Estimated by a model fitted to DFT

cubic Y2O3 (Ia-3), Sn substituting for Y and N substituting for O side by side | ML-estimated HSE06 | reaction energy gain for N_O(+3) + Sn_Y(+1) → N_O–Sn_Y(+4) 0.13 eV
monoclinic ZrO2, P on Zr's site next to interstitial H | ML-predicted HSE06 | E_B (neutral) 3.4 eV
β-Si3N4, Mn_Si-O_N pair | ML-predicted HSE06 | binding energy of the -3 complex -0.07 eV
zircon, ZrSiO4, single O interstitial adjacent to one Sn atom in place of a host Si atom | surrogate HSE06 | binding energy at E_F = mid-gap 0.52 eV
wurtzite ZnO, interstitial C and a vacancy left by a missing Zn atom side by side | ML-HSE06 | binding energy (positive if they attract) (v_Zn(-2) + C_i(+1) → v_Zn–C_i(-1)) 3 eV
hafnon, HfSiO4, Ba on Hf's site next to Cu on Hf's site | surrogate HSE06 | binding energy (attraction positive) for Ba_Hf(-1) + Cu_Hf(-1) → Ba_Hf–Cu_Hf(-2) 1.16 eV
4H-SiC (P63mc), single In atom replacing C immediately neighbouring one N atom in an interstitial position | ML-estimated HSE06 | neutral binding energy 1.02 eV
In0.5Ga0.5As, with In and Ga in alternate (001) planes (the real alloy is mostly random), substitutional Zr on the Ga site directly beside a vacancy on the In sublattice | estimated HSE06 | binding energy for all-neutral constituents 1.08 eV
litharge-type SnO, V_O-Be_i pair | ML-predicted HSE06 | defect-pair binding energy for v_O(0) + Be_i(+2) → v_O–Be_i(+2) 0.96 eV
α-quartz SiO2, nearest-neighbor pair of a V_Si vacancy and substitutional tin on the silicon sublattice | estimated HSE06 | complex binding energy, Sn_Si(0) + v_Si(-2) → Sn_Si–v_Si(-2) 1.91 eV
rutile TiO2 (P42/mnm), substitutional Be on the Ti sublattice next to an extra, interstitial H atom | ML-estimated HSE06 | binding energy of the complex formed via Be_Ti(-2) + H_i(+1) → Be_Ti–H_i(-1) 0.44 eV
zinc-blende InP (F-43m), Ti_In-Li_i pair | ML-predicted HSE06 | binding energy (positive if they attract) (Ti_In(+1) + Li_i(+1) → Ti_In–Li_i(+2)) -0.32 eV